ML-r2SCAN gives cubic Mn2NbHf [Fm-3m] a lightness in the CIE L*a*b* color space of 80.0.

ML-r2SCAN predicts that orthorhombic Au2Ag3Ca8 [Cmmm] has a lightness in the CIE L*a*b* color space of 87.7.

ML-r2SCAN gives Zr8ScTa3Ti3 [Pmma] a lightness in the CIE L*a*b* color space of 79.2.

ML-r2SCAN predicts that tetragonal Au2PtSc [P4/mmm] has a lightness in the CIE L*a*b* color space of 78.1.

ML-r2SCAN gives Cr2CoB2 [Immm] a lightness in the CIE L*a*b* color space of 80.0.

ML-r2SCAN predicts that ZrPd5In2 [Pbam] has a lightness in the CIE L*a*b* color space of 79.0.

ML-r2SCAN predicts that VSi4 [R-3m] has a lightness in the CIE L*a*b* color space of 75.6.

ML-r2SCAN predicts that monoclinic Si9B3Pd2S11 [Pm] has a lightness in the CIE L*a*b* color space of 62.5.